These calculated values have been blurred a little, so none is exact.

Approximate HSE06 predicts the charge-state transition level (+/3+) under the CBM for C on O's site next to interstitial Ga in β-Ga2O3 (C2/m) to be about 2.27 eV.
According to approximate HSE06, the charge-state transition level (-/0) under the CBM for an In vacancy defect (Vac_In) in CuAu-I ordered InGaAs2 (P-4m2, No. 115, alloy in an ordered configuration) (remark: v_In can rearrange into a lower defect) equals about 0.04 eV.
Here the charge-state transition level (0/4+) under the CBM for the vacancy–vacancy complex (Vac_O–Vac_O) in rutile TiO2 (remark: sensitive to the host's soft mode; v_O–v_O(+4) may not be converged) is given by approximate HSE06 as 0.0 eV.
The approximate HSE06 functional places the charge-state transition level (2-/0) under the CBM for the Ca–Mg complex (Ca_Hf–Mg_Hf) in baddeleyite-type HfO2 (remark: the host may rearrange around Ca_Hf–Mg_Hf(0); the host may rearrange around Ca_Hf–Mg_Hf(-2)) at 4.8 eV.
The approximate HSE06 data give the donor ionization energy (0/+) for Y on Zr's site next to a vacancy of O in HfZrO4 (Pc, an ordered alloy) as about 1.4 eV.
Estimated charge-state transition level (-/0) under the CBM for Mg on Hf's site next to Ta on Hf's site in HfZrO4 (Pc, an ordered alloy) (approximate HSE06): 4.20 eV.
The charge-state transition level (+/2+) under the CBM that approximate HSE06 assigns to Zn on Ga's site next to a vacancy of Ga in β-Ga2O3 (C2/m) (remark: Zn_Ga–v_Ga(+2) can rearrange into a lower defect; the host may rearrange around Zn_Ga–v_Ga(+2); Zn_Ga–v_Ga(+1) can rearrange into a lower defect; the host may rearrange around Zn_Ga–v_Ga(+1); Zn_Ga–v_Ga can rearrange into a lower defect) is 3.55 eV.
The approximate HSE06 charge-state transition level (+/3+) under the CBM for the La–N complex (La_Zr–N_O) in zircon (ZrSiO4) (remark: La_Zr–N_O(+3) may not be converged; the host may rearrange around La_Zr–N_O(+3)) is 5.21 eV.
Here the charge-state transition level (3-/2-) under the CBM for the Cu–Zn complex (Cu_Ga–Zn_Ga) in cubic GaAs is given by approximate HSE06 as 0.41 eV.
Method: approximate HSE06; property: charge-state transition level (-/0) under the CBM; structure: the C–vacancy complex (C_O–Vac_O) in baddeleyite-type HfO2; value: about 1.31 eV.
Evaluating the donor ionization energy (0/+) for the C–Ga complex (C_As–Ga_As) in zinc-blende GaAs with approximate HSE06 gives about 1.63 eV.
